Ca2Al2Ga6Cu5Au in Pmmm, orthorhombic | ML-DFT (r2SCAN) | shear modulus 50 GPa